Calculated results with some random noise added

The C_O-H_i pair in monoclinic HfO2 was studied in approximate HSE06 (remark: C_O–H_i(+5) may not be converged), where its E(+5/+3) − E_VBM equals 2.14 eV.